# Properties predicted by machine learning for known or invented materials (not first-principles results)

B9H20N2O4 (space group Cmc21) was studied in ML-r²SCAN+rVV10, where its electron effective mass m* equals 5 m0.
Within ML-DFT (r2SCAN), Er2PbS4 (space group Pnma) is found to have an electron effective mass m* of 1.0 m0.
Within ML-DFT (r2SCAN), AlNaO2 (space group R-3m) is found to have an electron effective mass m* of 0.4 m0.
Within ML-DFT (r2SCAN), V2P3Ir5S5 (space group P-1) is found to have an electron effective mass m* of 1.8 m0.